Approximate values: calculated results with some random noise added.

Our approximate hybrid DFT (HSE06) estimate of the transition level below conduction band (+2/0) for Ge on Al's site next to Si on Al's site in wurtzite AlN (P63mc) is about 1.49 eV.
In approximate hybrid DFT (HSE06), the transition level below conduction band (-1/-2) associated with a Si-on-N antisite neighboring a Mg dopant on a Si site in β-N4Si3 is about 1.52 eV.
Turning to a Zn dopant on a Ga site neighboring a S dopant on an O site in β-Ga2O3 (#12), the approximate hybrid DFT (HSE06) transition level below conduction band (+3/+1) amounts to about 2.6 eV.
For O at an interstitial site neighboring N at an interstitial site in 4H-CSi (remark: N_i–O_i can rearrange into a lower defect; the host may rearrange around N_i–O_i(+1)), the transition level below conduction band (+1/-1) expected from approximate hybrid DFT (HSE06) is about 1.4 eV.
Within the approximate hybrid DFT (HSE06) approximation, the transition level below conduction band (-4/-5) for a Hf vacancy defect neighboring a Ti dopant on a Hf site in tetragonal HfO4Si (#141) (remark: Ti_Hf–v_Hf(-4) may not be converged; Ti_Hf–v_Hf(-5) may not be converged) takes the value 1.38 eV.
If approximate hybrid DFT (HSE06) is used for an In vacancy defect neighboring a Zn dopant on an In site in bixbyite In2O3 (remark: the host may rearrange around Zn_In–v_In(0)), the resulting transition level below conduction band (0/-1) is 0.94 eV.
Checked the approximate hybrid DFT (HSE06) transition level below conduction band (-2/-4) for a C dopant on an O site neighboring a C dopant on an O site in m-HfO2 (remark: a level of C_O–C_O may be missing) and got about 0.3 eV.
In the case of H at an interstitial site neighboring an Al dopant on a Zn site in monoclinic GaInO4Zn (#10, alloy with ordered site occupancy) (remark: at or just beyond a band edge in HSE06), the transition level below conduction band (+2/0) from approximate PBE0 is 0.4 eV.
In the case of a Ge dopant on a Si site neighboring a B dopant on a Si site in beta-N4Si3 (remark: some electrons of B_Si–Ge_Si(-3) may be the host's own), the transition level below conduction band (-1/-3) from approximate hybrid DFT (HSE06) is about 0.7 eV.
If you need the transition level below conduction band (+3/+2) for a P dopant on a Si site neighboring an O dopant on a C site in 4H-CSi, approximate hybrid DFT (HSE06) gives about 2.74 eV.
The approximate hybrid DFT (HSE06) transition level below conduction band (-1/-2) for a Ga-on-As antisite neighboring a Be dopant on a Ga site in AsGa is about 0.00 eV.
